# A fitted model's guesses for known or invented materials (not first-principles results)

According to ML-r2SCAN and r2SCAN+rVV10, orthorhombic CaYCuTe2Se (Cmcm) has a sub-bandgap reflectance of 0.244.
According to ML-HSE06, In2Te2S (Ibam) has a sub-bandgap reflectance of 0.207.
At the ML-r2SCAN+U level, GaMoO4 (P-3m1) shows a sub-bandgap reflectance of 0.093.
According to ML-HSE06, rhombohedral iron(III) iodide (R-3) has a sub-bandgap reflectance of 0.193.
At the ML-r2SCAN+U and HSE06 level, orthorhombic cobalt chromate (Pnma) shows a sub-bandgap reflectance of 0.131.
According to ML-HSE06, triclinic Na4Hf2UN2O6 (P-1) has a sub-bandgap reflectance of 0.105.
At the ML-HSE06 level, rhombohedral NaNdS2 (R-3m) shows a sub-bandgap reflectance of 0.139.
According to ML-r2SCAN+U and HSE06, GdGe2O5 (P63/m) has a sub-bandgap reflectance of 0.090.
According to ML-HSE06, trigonal LaPS3 (P-31m) has a sub-bandgap reflectance of 0.156.
At the ML-r2SCAN and HSE06 level, rhombohedral CsTcF6 (R-3m) shows a sub-bandgap reflectance of 0.0389.
According to ML-HSE06, orthorhombic Sm3IrO7 (Cmcm) has a sub-bandgap reflectance of 0.150.
According to ML-r²SCAN, rhombohedral Li2Zn(SO3)2 (R-3m) has a sub-bandgap reflectance of 0.070.
According to ML-r²SCAN, monoclinic Zr2TaAgSnO10 (P21/m) has a sub-bandgap reflectance of 0.188.
At the ML-r2SCAN and r2SCAN+rVV10 level, trigonal Cs3LaY2Te6 (P32) shows a sub-bandgap reflectance of 0.168.
At the ML-HSE06 level, cubic Cs3SbSe4 (I-43m) shows a sub-bandgap reflectance of 0.107.
At the ML-HSE06 level, Rb2Sr2ZnPdF12 (P63mc) shows a sub-bandgap reflectance of 0.0406.
According to ML-HSE06, orthorhombic Ba2TaN3 (Cmcm) has a sub-bandgap reflectance of 0.165.
At the ML-r2SCAN and r2SCAN+rVV10 level, cubic Zn3BeTe4 (P-43m) shows a sub-bandgap reflectance of 0.216.
According to ML-HSE06, MgCd3Te4 (P-43m) has a sub-bandgap reflectance of 0.188.
According to ML-r2SCAN+rVV10 and PBEsol, tetragonal RbLaTe4 (P4/nbm) has a sub-bandgap reflectance of 0.266.
According to ML-HSE06, monoclinic Cs2NaMnCl6 (C2/m) has a sub-bandgap reflectance of 0.071.
According to ML-HSE06, monoclinic CaSiAs2S6 (P21/c) has a sub-bandgap reflectance of 0.155.
At the ML-r2SCAN and r2SCAN+rVV10 level, orthorhombic BaYNaTe2O (Cmcm) shows a sub-bandgap reflectance of 0.172.
According to ML-r2SCAN and HSE06, orthorhombic perovskite barium plutonate has a sub-bandgap reflectance of 0.125.